Machine-learning estimates for possibly hypothetical materials (not first-principles results)

Calculations on Zr3Ho2EuNa3O12 [P21, monoclinic] (300 K) with ML-r2SCAN meta-GGA yield a four-phonon percentage of the total scattering rate of heat-carrying phonons of 13.
Calculations on SnNiCu2O5 [C2/m, monoclinic] (300 K) with ML-r²SCAN+U yield a four-phonon percentage of the total scattering rate of heat-carrying phonons of 7.
Calculations on Ba2HoNbO6 [I4/m] (at 300 K) with ML-r2SCAN meta-GGA yield a four-phonon percentage of the total scattering rate of heat-carrying phonons of 23.
Calculations on ordered AlAs0.5P0.5 [P-4m2, tetragonal] (300 K) with ML-r2SCAN meta-GGA yield a four-phonon percentage of the total scattering rate of heat-carrying phonons of 8.
With ML-r²SCAN+U, we obtain for W6Fe3Mn3O19 [R3m, rhombohedral] (300 K) a four-phonon percentage of the total scattering rate of heat-carrying phonons of 4.9.
With ML-r2SCAN meta-GGA, we obtain for Hg2CuBS4 [P4/mmm, tetragonal] (300 K) a four-phonon percentage of the total scattering rate of heat-carrying phonons of 29.
Calculations on InCuSi4S8 [R3m, rhombohedral] (300 K) with ML-r2SCAN meta-GGA yield a four-phonon percentage of the total scattering rate of heat-carrying phonons of 7.
Calculations on CaAg2SnS4 [I222] (at 300 K) with ML-r2SCAN meta-GGA yield a four-phonon percentage of the total scattering rate of heat-carrying phonons of 26.
Calculations on Au2ZnF8 [P4/mcc, tetragonal] (300 K) with ML-r2SCAN meta-GGA yield a four-phonon percentage of the total scattering rate of heat-carrying phonons of 16.
Calculations on K3Tb2Br9 [R-3c] (at 300 K) with ML-r²SCAN+rVV10 yield a four-phonon percentage of the total scattering rate of heat-carrying phonons of 25.
Calculations on OsCa15O16 [Cmmm, orthorhombic] (300 K) with ML-r2SCAN meta-GGA yield a four-phonon percentage of the total scattering rate of heat-carrying phonons of 6.
With ML-r2SCAN meta-GGA, we obtain for Ca2Si4BN5O3 [P-1, triclinic] (300 K) a four-phonon percentage of the total scattering rate of heat-carrying phonons of 10.
Calculations on AlBa2SbS5 [Cmc21, orthorhombic] (300 K) with ML-r²SCAN+rVV10 yield a four-phonon percentage of the total scattering rate of heat-carrying phonons of 14.
With ML-r2SCAN meta-GGA, we obtain for Cd3Al4Sc6Se12S6 [C2, monoclinic] (300 K) a four-phonon percentage of the total scattering rate of heat-carrying phonons of 9.
Calculations on CuCa2AsO [P21/m, monoclinic] (300 K) with ML-r²SCAN+rVV10 yield a four-phonon percentage of the total scattering rate of heat-carrying phonons of 7.
Calculations on Ce5Br6F9 [I222, orthorhombic] (300 K) with ML-r²SCAN+U+rVV10 yield a four-phonon percentage of the total scattering rate of heat-carrying phonons of 12.
Calculations on Ag2ZnTiS4 [I-4] (at 300 K) with ML-r2SCAN meta-GGA yield a four-phonon percentage of the total scattering rate of heat-carrying phonons of 35.
With ML-r²SCAN+rVV10, we obtain for SrCaS2 [P4/mmm] (at 300 K) a four-phonon percentage of the total scattering rate of heat-carrying phonons of 10.
Calculations on Mn2HfY2GeO9 [Pmmm, orthorhombic] (300 K) with ML-r²SCAN+U yield a four-phonon percentage of the total scattering rate of heat-carrying phonons of 8.
With ML-r2SCAN meta-GGA, we obtain for ZnBaPF [P4/nmm, tetragonal] (300 K) a four-phonon percentage of the total scattering rate of heat-carrying phonons of 7.
With ML-r2SCAN meta-GGA, we obtain for BiCoSr3O6 [R-3c, rhombohedral] (300 K) a four-phonon percentage of the total scattering rate of heat-carrying phonons of 5.6.
With ML-r²SCAN+U+rVV10, we obtain for MnCsBr3 [P63/mmc, hexagonal] (300 K) a four-phonon percentage of the total scattering rate of heat-carrying phonons of 20.
Calculations on Ga2GeO4H2 [Pnma, orthorhombic] (300 K) with ML-r2SCAN meta-GGA yield a four-phonon percentage of the total scattering rate of heat-carrying phonons of 6.
Calculations on V2BrClF4 [P21/m, monoclinic] (300 K) with ML-r²SCAN+U yield a four-phonon percentage of the total scattering rate of heat-carrying phonons of 15.
With ML-r²SCAN+rVV10, we obtain for K3Ru2Cl9 [P63/mmc] (at 300 K) a four-phonon percentage of the total scattering rate of heat-carrying phonons of 18.
With ML-r2SCAN meta-GGA, we obtain for Nb2Co2Ba2Te2O13 [C2/c, monoclinic] (300 K) a four-phonon percentage of the total scattering rate of heat-carrying phonons of 11.
Calculations on KV4O8 [C2/m] (at 300 K) with ML-r²SCAN+U yield a four-phonon percentage of the total scattering rate of heat-carrying phonons of 7.
Calculations on ErGa3B4O12 [R32, rhombohedral] (300 K) with ML-r2SCAN meta-GGA yield a four-phonon percentage of the total scattering rate of heat-carrying phonons of 12.
With ML-r2SCAN meta-GGA, we obtain for SrYGaSe2S [Cmcm] (at 300 K) a four-phonon percentage of the total scattering rate of heat-carrying phonons of 15.
With ML-r2SCAN meta-GGA, we obtain for AlLaOSe2 [Pca21, orthorhombic] (300 K) a four-phonon percentage of the total scattering rate of heat-carrying phonons of 6.
With ML-r2SCAN meta-GGA, we obtain for Ba3NaSbO6 [R-3c, rhombohedral] (300 K) a four-phonon percentage of the total scattering rate of heat-carrying phonons of 5.0.
Calculations on ScLiO2 [R-3m, rhombohedral] (300 K) with ML-r²SCAN+U yield a four-phonon percentage of the total scattering rate of heat-carrying phonons of 24.